Surrogate-model predictions

When the Be_Hf substitutional defect and Sr substituting for Hf on neighbouring sites in monoclinic HfO2 (P21/c) is calculated with ML-HSE06, the neutral binding energy is 2.13 eV.